Machine-learning estimates, not calculations

1. wurtzite AlN, antimony interstitial migration, +1 charge state: ML-estimated DFT-r2SCAN migration barrier 1.33 eV